Surrogate-model predictions

## alpha-GaN, Beᵢ–Beᵢ
ML-predicted hybrid DFT (HSE06) results
remark: shallow levels aren't counted
E_c − ε(2+/+): 0.16 eV

## α-quartz SiO₂ (P3₂21), As_O–Be_Si
ML-hybrid DFT (HSE06) results
remark: shallow levels aren't counted
E_c − ε(0/-): 4.1 eV

## ordered Hf₀.₅Zr₀.₅O₂ (Pc), C_O–Beᵢ, an ordered alloy
estimated hybrid DFT (HSE06) results
remark: shallow levels aren't counted
E_c − ε(8+/6+): 3.31 eV